Machine-learning estimates, not calculations

Pt5Se4 (001) [P21/c] on ScSi (010) [Cmcm] was studied in surrogate r2SCAN+rVV10, where its work of separation (WoS) equals 2.31 J m⁻².
P63/mmc Mo2GaC(10-10) on Pnnm CuSe2(101) was studied in surrogate r2SCAN+rVV10, where its work of separation (WoS) equals 1.29 J m⁻².
Within surrogate r2SCAN+rVV10, CdP2 (110) [Pna21] on Ga2Se3 (010) [Cc] is found to have a work of separation (WoS) of 0.69 J m⁻².
Within surrogate r2SCAN+rVV10, P63/mmc Nb2AlC(0001) on Fm-3m YH2(111) is found to have a work of separation (WoS) of 2.43 J m⁻².
Hf (10-11) [P63/mmc] on Al (111) [Fm-3m] was studied in surrogate r2SCAN+rVV10, where its work of separation (WoS) equals 3.12 J m⁻².
Within surrogate r2SCAN+rVV10, MgCl2 (0001) [P-3m1] on HfSiO4 (101) [I41/amd] is found to have a work of separation (WoS) of 0.42 J m⁻².
Within surrogate r2SCAN+rVV10, Pd (110) [Fm-3m] on Ca3SiO (100) [Pnma] (remark: this method failed a lab check: work of separation) is found to have a work of separation (WoS) of 2.9 J m⁻².
Nb5Te4 (110) [I4/m] on BiOF (001) [P4/nmm] was studied in surrogate r2SCAN+rVV10 (remark: this method failed a lab check: work of separation), where its work of separation (WoS) equals 0.62 J m⁻².
Within surrogate r2SCAN+rVV10, Pb2OClF (111) [Cmme] on Ba2CaWO6 (110) [I4/m] is found to have a work of separation (WoS) of 0.83 J m⁻².
I4/mcm V5Si3(101) on P42/mnm ZnSb2O6(101) was studied in surrogate r2SCAN+rVV10 (remark: this method failed a lab check: work of separation), where its work of separation (WoS) equals 3.44 J m⁻².
Pd3S (001) [Cmcm] on SiO2 (10-10) [P3221] was studied in surrogate r2SCAN+rVV10 (remark: this method failed a lab check: work of separation), where its work of separation (WoS) equals 1.62 J m⁻².
Within surrogate r2SCAN+rVV10, PtCoO2 (0001) [R-3m] on Ir (110) [Fm-3m] is found to have a work of separation (WoS) of 5.7 J m⁻².